{"compound": "CsRbPt", "space_group": "P63/mmc", "method": "ML-DFT-HSE06", "predicted E_g [eV]": 2.04}
{"compound": "Sr3MgCoO6", "space_group": "C2/c", "method": "ML-GW (G0W0 from r2SCAN+U)", "predicted E_g [eV]": 3.04}
{"compound": "Cd2Hg2SeS3", "space_group": "R3m", "method": "ML-DFT-HSE06", "predicted E_g [eV]": 0.79}
{"compound": "RhAlBiScO6", "space_group": "P-1", "method": "ML-DFT-HSE06", "predicted E_g [eV]": 3.14}
{"compound": "Ge2WO6", "space_group": "Pnnm", "method": "ML-DFT-HSE06", "predicted E_g [eV]": 1.38}
{"compound": "Au2TlUCl16", "space_group": "I4_1/amd", "method": "ML-DFT-HSE06", "predicted E_g [eV]": 2.27}
{"compound": "Ag6C2O7ClF3", "space_group": "P3m1", "method": "ML-DFT-HSE06", "predicted E_g [eV]": 1.98}
{"compound": "Lu35Te6As4Ru10", "space_group": "P1", "method": "ML-DFT-HSE06", "predicted E_g [eV]": 0.00}